# A fitted model's guesses for possibly hypothetical materials

[ML-r2SCAN+rVV10] In2(BF4)F (Cm, #8), neutral F vacancy, F-rich: formation enthalpy = 5.28 eV
[ML-DFT (r2SCAN)] Ac3AlS6 (Cmc21, #36), neutral S vacancy, S-rich: formation enthalpy = 4.51 eV
[ML-DFT (r2SCAN)] MgTi3N4 (Cmmm), neutral N vacancy, N-rich: formation enthalpy = 3.23 eV
[ML-DFT (r2SCAN)] BaSb8O14 (Pbam), neutral Ba vacancy, Ba-rich: formation enthalpy = 9.19 eV